Estimates, from a fitted model

ML-estimated energy of formation [eV atom⁻¹]
Ir17 O47 | -0.64
Co2 Mo1 | -0.03
Gd3 Ni4 | -0.38
Cl6 In1 Na1 Rb2 | -1.95
Eu6 I7 | -1.62
Cs2 O9 Te4 | -1.39
Ga21 Pd8 | -0.43
Au1 Br4 Cs1 | -0.88
Cl2 O3 (P212121, no. 19) | 0.00
B3 Zr5 | -0.65
Si1 Yb3 | -0.44
O19 P2 S3 Si4 | -2.25
Co5 Si3 | -0.45
Fe1 I3 | -0.30
LaN0.3F0.7BiS2 | -1.82
C3 Y4 | -0.53
ZrV3 | -0.06
Ba3 O9 Sm4 | -3.47
Ca3 Ge2 O7 | -2.79
K3 Mo1 N3 | -0.48
Ba2 Cu11 S4 | -0.53
As2 Cr2 Hg2 Mg3 O16 | -1.78
Ni1 Rb1 Sb2 | -0.35
Cd2 La2 Mg2 Sn2 Te11 | -0.86
Li3InN2 | -0.49
N3 O14 Ta2 Y1 | -1.63
CsBi2Br7 | -1.03
K4 Mo1 O5 | -2.04
LiZn2HCl6 | -1.43
Ge3 Lu1 | -0.48
Sr3RhN3 | -0.73
Ba1 Pd1 (P-6m2, no. 187) | -0.57